Estimated by a model fitted to DFT

Pnma PtSi (011)/Pbcm PbO (100) / ML-predicted r2SCAN+rVV10 (remark: this method failed a lab check: work of separation) / interfacial work of separation: 0.5 J m⁻²
Fm-3m PaN (100)/Fm-3m Au (111) / ML-predicted r2SCAN+rVV10 / interfacial work of separation: 2.6 J m⁻²
P6/mmm ZrB2 (0001)/R-3m KSmS2 (0001) / ML-predicted r2SCAN+rVV10 (remark: this method failed a lab check: work of separation) / interfacial work of separation: 0.6 J m⁻²
Pnma CuSbS2 (001)/Fm-3m NiO (100) / ML-predicted r2SCAN+rVV10 / interfacial work of separation: 0.8 J m⁻²
P-31m PbSb2O6(10-12) on Pnna GeAsSe(001) / ML-predicted r2SCAN+rVV10 / interfacial work of separation: 0.4 J m⁻²
Pm-3m TbHg (110)/Pna21 ZnCl2 (010) / ML-predicted r2SCAN+rVV10 (remark: this method failed a lab check: work of separation) / interfacial work of separation: 1.5 J m⁻²
P63/mmc Zn (10-10)/P63/mmc MoS2 (0001) / ML-predicted r2SCAN+rVV10 (remark: this method failed a lab check: work of separation) / interfacial work of separation: 0.4 J m⁻²
Imm2 Cu2SnTe3 (010)/P63/mmc Ta4AlC3 (0001) / ML-predicted r2SCAN+rVV10 / interfacial work of separation: 2.3 J m⁻²
P63/mmc ZrNi3 (0001)/P-31m Ta2N (0001) / ML-predicted r2SCAN+rVV10 / interfacial work of separation: 5 J m⁻²
P63/mmc Pt2B (0001)/Fd-3m Mg2GeO4 (111) / ML-predicted r2SCAN+rVV10 (remark: this method failed a lab check: work of separation) / interfacial work of separation: 2.1 J m⁻²
P3112 V6C5 (0001)/R-3m Bi2Te3 (0001) / ML-predicted r2SCAN+rVV10 (remark: this method failed a lab check: work of separation) / interfacial work of separation: 1.1 J m⁻²
Pt (111) on top of ruthenium diboride-structured OsB2 (110) / ML-predicted r2SCAN+rVV10 (remark: this method has passed no lab check, and failed one on pairs that react) / interfacial work of separation: 4.1 J m⁻²
P-3m1 Ni2In3(10-10) on Pmmn Cu3Ge(001) / ML-predicted r2SCAN+rVV10 / interfacial work of separation: 2.3 J m⁻²
Cmcm ZrGe2 (010)/Fd-3m LuIr2 (111) / ML-predicted r2SCAN+rVV10 / interfacial work of separation: 3.8 J m⁻²
Pm-3m Fe4N (100)/P42/n Nb3Si (100) / ML-predicted r2SCAN+rVV10 / interfacial work of separation: 4.7 J m⁻²
Fm-3m VN (100)/I4/mcm W2B (001) / ML-predicted r2SCAN+rVV10 / interfacial work of separation: 4.1 J m⁻²
P-31m CaSb2O6(10-12) on I-42m Zr3GeO8(001) / ML-predicted r2SCAN+rVV10 / interfacial work of separation: 1.6 J m⁻²
CuZn (110) on top of β-YF3-structured YF3 (001) / ML-predicted r2SCAN+rVV10 (remark: this method failed a lab check: a work of adhesion's change between two substrates) / interfacial work of separation: 0.6 J m⁻²
Pm-3m LiTl (100)/Pnma PdSi (101) / ML-predicted r2SCAN+rVV10 / interfacial work of separation: 2 J m⁻²
Fm-3m Co(100) on P63mc CdBr2(0001) [4H polytype] / ML-predicted r2SCAN+rVV10 (remark: this method failed a lab check: work of separation) / interfacial work of separation: 0.4 J m⁻²
P63/mmc Ta4AlC3 (0001)/P4/mmm MnPt (101) / ML-predicted r2SCAN+rVV10 / interfacial work of separation: 4.4 J m⁻²
I-4 ZnIn2Te4 (100)/F-43m AlP (100) / ML-predicted r2SCAN+rVV10 / interfacial work of separation: 1.4 J m⁻²
P42/n Zr3Si (100)/P63/mmc Ta2GaC (0001) / ML-predicted r2SCAN+rVV10 / interfacial work of separation: 4 J m⁻²
I4/mcm V5Si3(100) on R-3c IrF3(10-11) / ML-predicted r2SCAN+rVV10 (remark: this method failed a lab check: work of separation) / interfacial work of separation: 4.5 J m⁻²
Fm-3m TaC (100)/Fm-3m K2SnCl6 (100) / ML-predicted r2SCAN+rVV10 (remark: this method failed a lab check: work of separation) / interfacial work of separation: 0.4 J m⁻²
R-3m NiCl2 (0001)/P42/mnm GeO2 (100) / ML-predicted r2SCAN+rVV10 / interfacial work of separation: 0.2 J m⁻²
Cd(0001) on TiSi2(001) (C54 structure) / ML-predicted r2SCAN+rVV10 (remark: this method has passed no lab check, and failed one on pairs that react) / interfacial work of separation: 1.6 J m⁻²
I41md NbAs (001)/Pm-3m TaIr3 (100) / ML-predicted r2SCAN+rVV10 / interfacial work of separation: 5.3 J m⁻²
Fd-3m Pd13Te3 (100)/P4/mmm MnGa (001) / ML-predicted r2SCAN+rVV10 / interfacial work of separation: 3.7 J m⁻²
P6/mmm YSi2 (10-10)/P4/mmm Sr2Nb5O9 (001) / ML-predicted r2SCAN+rVV10 / interfacial work of separation: 1.4 J m⁻²
I4/mmm La2O2Te (103)/P4/nmm LaCuOSe (100) / ML-predicted r2SCAN+rVV10 / interfacial work of separation: 1 J m⁻²
I4/mcm CuAl2(101) on Pm-3m MgAu(110) / ML-predicted r2SCAN+rVV10 / interfacial work of separation: 2 J m⁻²